Within ML-r2SCAN, Ca2PtAg [Fm-3m] is found to have a predicted bandgap of 0.00 eV.

DyPaNi2B8 [Imm2] was studied in ML-r2SCAN (remark: 4f levels left out), where its predicted bandgap equals 0.00 eV.

Within ML-r2SCAN, NbPtAl [F-43m, cubic] is found to have a predicted bandgap of 0.46 eV.

NbNiO3 [Imma] was studied in ML-r2SCAN, where its predicted bandgap equals 0.00 eV.

Within ML-r2SCAN, Ti4Si2Ge6O21 [Pnnm] is found to have a predicted bandgap of 2.24 eV.

Mg<sub>16</sub>TcSi<sub>15</sub>O<sub>48</sub> [P1, triclinic] was studied in ML-r2SCAN, where its predicted bandgap equals 1.92 eV.

Ba5Ti2Ni10Ir3 [I-4m2] was studied in ML-r2SCAN+rVV10, where its predicted bandgap equals 0.00 eV.

Cs<sub>2</sub>TlCu<sub>2</sub>Cl<sub>7</sub> [I4/mmm, tetragonal] was studied in ML-r2SCAN+rVV10, where its predicted bandgap equals 0.00 eV.

Within ML-r2SCAN, YTi2Pt2 [C2/m] is found to have a predicted bandgap of 0.00 eV.

Within ML-r2SCAN+rVV10, MgZn<sub>2</sub>AgO<sub>2</sub>F<sub>7</sub> [I4mm, tetragonal] is found to have a predicted bandgap of 0.71 eV.

Nb<sub>2</sub>TaN<sub>3</sub> [P-3, trigonal] was studied in ML-r2SCAN, where its predicted bandgap equals 0.00 eV.

Within ML-r2SCAN, Li3MnAl2IrO7 [Pc] is found to have a predicted bandgap of 1.28 eV.